Machine-learning estimates, not calculations

We ran ML-predicted r²SCAN+rVV10 on a film of TiB2(10-12) on RhSi(110) and found that its work per unit area to separate the interface into two free surfaces is 3.6 J/m^2.